# Approximate values from a learned model for real and hypothetical materials (not calculations)

compound; theory; remark; work of separation [J/m²]
Sn(100) on GeO2(0001) (quartz structure); ML-r2SCAN+rVV10; this method failed a lab check; 0.31